Machine-learning estimates, not calculations

estimated r²SCAN+rVV10 predicts that ErAuSn(110) (F-43m) deposited on BeF2(10-11) (P3121) has a work of separation per unit area of 1.15 J m-2. estimated r²SCAN+rVV10 predicts that Zr2Ni(101) (I4/mcm) deposited on V2GaC(0001) (P63/mmc) has a work of separation per unit area of 4.13 J m-2. estimated r²SCAN+rVV10 predicts that HfMo2(111) (Fd-3m) deposited on WS2(0001) (P63/mmc) (remark: this method failed a lab check: work of separation) has a work of separation per unit area of 1.95 J m-2. estimated r²SCAN+rVV10 gives Cs2Se3(110) (Cmc21) deposited on KNdS2(0001) (R-3m) a work of separation per unit area of 0.42 J m-2. estimated r²SCAN+rVV10 gives Cu(100) (Fm-3m) deposited on MoO2(010) (P21/c) a work of separation per unit area of 1.37 J m-2. estimated r²SCAN+rVV10 predicts that Fd-3m LiGa(111) on P63/mmc ZrNi3(10-10) has a work of separation per unit area of 2.3 J m-2. estimated r²SCAN+rVV10 predicts that Pt2B(0001) (P63/mmc) deposited on MoO2(001) (P42/mnm) has a work of separation per unit area of 1.94 J m-2. estimated r²SCAN+rVV10 gives CuTe(001) (Pmmn) deposited on ZrTe(10-11) (P-6m2) a work of separation per unit area of 1.27 J m-2.